Learned estimates of DFT results (not first-principles results):

compound; space group; method; estimated energy gap [eV]
Cu4Ge2NiS7; C2; ML-hybrid DFT (HSE06); 1.20